orthorhombic BaYbCdS2 (Cmc21) by ML-r2SCAN+rVV10 → maximum plasma frequency 1.02 eV
orthorhombic YTiNi10 (Pmmm) by ML-r2SCAN → maximum plasma frequency 4.28 eV
rhombohedral RhSn4Au8 (R-3m) by ML-r2SCAN → maximum plasma frequency 5.58 eV
tetragonal Sc16Al4Ir4Pt (I4/mmm) by ML-r2SCAN → maximum plasma frequency 1.63 eV
orthorhombic Y5RuAg2 (Pbam) by ML-r2SCAN → maximum plasma frequency 2.55 eV
monoclinic Ba2YSi3 (P2/m) by ML-r2SCAN → maximum plasma frequency 2.58 eV
tetragonal Ti2Ni2Pt2ZnAl (P-4m2) by ML-r2SCAN → maximum plasma frequency 3.92 eV
Nd2AuAs (Cmcm) by ML-r2SCAN+rVV10 → maximum plasma frequency 3.49 eV
monoclinic Sr2Ru3Ti2 (C2/m) by ML-r2SCAN → maximum plasma frequency 3.41 eV
trigonal Mn8Pr4CO3 (P-3m1) by ML-r2SCAN → maximum plasma frequency 1.66 eV
rhombohedral RuIrPd2 (R3m) by ML-r2SCAN → maximum plasma frequency 7.25 eV
orthorhombic CaInGe (Pnma) by ML-r2SCAN → maximum plasma frequency 4.08 eV
monoclinic CsZnPaTe3 (C2/m) by ML-r2SCAN+rVV10 → maximum plasma frequency 1.07 eV
orthorhombic YNi3Au2 (Cmmm) by ML-r2SCAN → maximum plasma frequency 4.45 eV
rhombohedral Ti4CuSn3S12 (R-3m) by ML-r2SCAN → maximum plasma frequency 1.87 eV
orthorhombic TmAu3 (Pnma) by ML-r2SCAN → maximum plasma frequency 4.45 eV
orthorhombic CoRh5Ir6 (Immm) by ML-r2SCAN → maximum plasma frequency 5.12 eV
BaAu4Ge2 (C2/m) by ML-r2SCAN → maximum plasma frequency 4.39 eV
Dy5Ru19Ir12 (P-62m) by ML-r2SCAN → maximum plasma frequency 3.80 eV
hexagonal Mn4PdSiC2 (P-6m2) by ML-r2SCAN → maximum plasma frequency 2.39 eV
tetragonal RhBi2 (I4/mmm) by ML-r2SCAN+rVV10 → maximum plasma frequency 5.35 eV
tetragonal Sr2ZnGa3Ge4 (P-4m2) by ML-r2SCAN → maximum plasma frequency 6.63 eV
trigonal SrNi2Pd2Sn2 (P-3m1) by ML-r2SCAN → maximum plasma frequency 6.03 eV
tetragonal Nd2Eu2Mg3Zn4In3 (P-4m2) by ML-r2SCAN → maximum plasma frequency 2.74 eV
trigonal CdNi2Se3 (P-3m1) by ML-r2SCAN → maximum plasma frequency 1.82 eV
Ga3Sn2Ag4 (C2/m) by ML-r2SCAN → maximum plasma frequency 7.02 eV
orthorhombic Ba3La2Ga12Ni4Os3 (Cmce) by ML-r2SCAN → maximum plasma frequency 2.63 eV
tetragonal Sc3Mn2Co (P4/mmm) by ML-r2SCAN → maximum plasma frequency 4.00 eV
hexagonal ZnIn2 (P6/mmm) by ML-r2SCAN → maximum plasma frequency 9.45 eV
orthorhombic Sr2PdZn3 (Pmm2) by ML-r2SCAN → maximum plasma frequency 5.56 eV
CaZn2 (P63/mmc) by ML-r2SCAN → maximum plasma frequency 4.73 eV
Y2Ir4AgGe3 (P-4m2) by ML-r2SCAN → maximum plasma frequency 3.84 eV